# Properties predicted by machine learning for known or invented materials

formula	space group	functional	r2SCAN+SOC band gap [eV]
monoclinic RbTlSe	#11	ML-r²SCAN with spin–orbit coupling	1.58
Ba6Th3Se4S8	P-3	ML-r²SCAN with spin–orbit coupling	2.38
tetragonal NaScMo2O8	#82	ML-r²SCAN with spin–orbit coupling	3.26
Rb2NaInO3	Cmme	ML-r²SCAN with spin–orbit coupling	2.48